Approximate values: calculated results with some random noise added.

Question: For Cd incorporated on Al or Ga sites at the Al0.25Ga0.75N/GaN(0001) heterojunction interface (incorporated dose: 2.85x10^14 at/cm2), what is the energy of segregation to the interface from within Al0.25Ga0.75N in approximate r2SCAN? Answer: about 0.01 eV.
For reference, the approximate r2SCAN migration energy (Em) for three-dimensional transport for sulfur interstitial migration in bixbyite indium(III) oxide (doubly positive) is about 1.2 eV.
Approximate r2SCAN change in the band-edge discontinuities (silicon minus Si0.75Ge0.25) for substitutional Pb on Ge or Si sites at the Si/Si0.75Ge0.25(001) heterointerface (incorporated dose: 0.83x10^14 at/cm2) (remark: the alloy is an ordered stand-in): 0.0 eV.
For reference, the approximate HSE06 metastable (−3/−2) CTL above the VBM for Mg on Si's site next to interstitial F in 4H-SiC (P63mc) is about 2.26 eV.
The short answer is that the approximate r2SCAN energy of segregation to the interface from within Si0.75Ge0.25 for an interfacial Al_Ge or Al_Si defect in the Si0.75Ge0.25/Si(110) heterostructure (incorporated dose: 1.19x10^14 at/cm2) (remark: the alloy is an ordered stand-in) is 0.02 eV.
Applied to a magnesium-for-zirconium substitution next to interstitial hydrogen in monoclinic zirconium dioxide (#14), approximate PBE0 gives the binding energy Eb (energy released on pairing) for Mg_Zr^{-2} + H_i^{+1} -> (Mg_Zr–H_i)^{-1} as about 0.79 eV.
Property: GB segregation energy E_seg per defect; system: the W Σ9(114) grain boundary with a vacancy at the loose site; approximate r2SCAN (Ansatz, on a learned potential's structure, mesh ang: 24) value: about -3.05 eV.
The predicted energy of the highest saddle point for an impurity jump for vacancy-assisted diffusion of substitutional germanium on boron sites in zinc-blende boron arsenide (doubly negative), using approximate r2SCAN, is 1.95 eV.
In this work, the valence band offset (first layer relative to the second layer) for Si0.84375Ge0.15625/Si0.875Sn0.125 (substrate: Si0.5Ge0.5(001)) at the approximate HSE06 + spin-orbit coupling level is about -0.1 eV.
Approximate HSE06 puts the (−4/−2) CTL above the VBM for a carbon-for-oxygen substitution next to a carbon-for-oxygen substitution in sapphire (aluminum oxide) (remark: C_O–C_O(-4) may not be converged; a level of C_O–C_O may be missing) at 6.5 eV.
Next is bromine interstitial migration in hexagonal boron nitride (singly negative), where approximate r2SCAN puts the migration energy barrier Em parallel to the (0 0 1) plane at 0.03 eV.
This section concerns a chlorine-for-oxygen substitution next to a chlorine-for-oxygen substitution in sapphire (aluminum oxide), whose binding energy Eb (energy released on pairing) for Cl_O^{+1} + Cl_O^{+1} -> (Cl_O–Cl_O)^{+2} in approximate HSE06 is about 0.4 eV.
For an interfacial N_Ge or N_Si defect in the Si0.5Ge0.5/Si(110) heterostructure (incorporated dose: 1.19x10^14 at/cm2) (remark: another sort of site lies lower; the alloy is an ordered stand-in), approximate HSE06 gives the partition energy ΔE_part (Si0.5Ge0.5 − Si) as -0.06 eV.
The approximate HSE06 result for the binding energy Eb (energy released on pairing) for Fermi energy at the valence band edge of a rhenium-for-tungsten substitution next to a sulfur-site vacancy in tungstenite (tungsten disulphide) (#194) (remark: the donor level of Re_W is probably too deep) is 0.79 eV.
For tin(100)/monolayer α-In2Se3 (octahedral indium down) (remark: this method failed a lab check: a barrier's change between two contacts, against spectra), approximate r2SCAN+rVV10 with HSE06 band edges gives the EF − Ev at the interface as 1.96 eV.
